- Zr2Zn16In (10-14) (space group R3m): ML-r²SCAN surface energy γ 1.2 J m-2